- a-Hf$_{0.47}$Al$_{0.43}$Ti$_{0.1}$O$_{1.411}$N$_{0.249}$: ML-r²SCAN (remark: a learned potential made the glass) dielectric constant κ (static) 16.5